Learned estimates of DFT results for real and hypothetical materials (not calculations)

Sr3CaMn2O5S2 [I-4m2] by ML-LDA → bulk modulus K 98 GPa
ZrTe<sub>2</sub>O<sub>8</sub> [P2] by ML-r2SCAN → bulk modulus K 106 GPa
CsGd(SeO<sub>4</sub>)<sub>2</sub> [P-3] by ML-r2SCAN → bulk modulus K 17 GPa
BaCuIn(PO4)3 [R3c] by ML-r2SCAN → bulk modulus K 92 GPa
Ni<sub>8</sub>Cu<sub>3</sub>ZnMg<sub>2</sub>Sn<sub>5</sub> [I-4m2] by ML-r2SCAN → bulk modulus K 137 GPa
Y<sub>16</sub>Bi<sub>15</sub>Te<sub>17</sub> [P-42m] by ML-r²SCAN+rVV10 → bulk modulus K 61 GPa
Ir<sub>5</sub>Mg [C2/m] by ML-r2SCAN → bulk modulus K 286 GPa
Ta<sub>2</sub>Ti<sub>6</sub>BiC<sub>4</sub> [R3] by ML-r2SCAN → bulk modulus K 179 GPa
K5Mg3Be2As5 [P4/nmm] by ML-r²SCAN+U → bulk modulus K 29 GPa
Na2MgFe2ZnAs4 [C222] by ML-r2SCAN → bulk modulus K 41 GPa
Ta<sub>3</sub>Co<sub>8</sub>Al [R3m] by ML-r2SCAN → bulk modulus K 215 GPa
Ni2PbSi [Pbcm] by ML-r2SCAN → bulk modulus K 114 GPa
PbTm2S4 [No. 62] by ML-r²SCAN+rVV10 → bulk modulus K 70 GPa
C14H10CdN2O5 [P2/c] by ML-r²SCAN+rVV10 → bulk modulus K 22 GPa
La<sub>5</sub>Sn<sub>2</sub>N<sub>2</sub> [P4/mmm] by ML-r²SCAN+rVV10 → bulk modulus K 69 GPa
Sr<sub>2</sub>Be<sub>8</sub>AlTaO<sub>14</sub> [Pmc2<sub>1</sub>] by ML-r2SCAN → bulk modulus K 164 GPa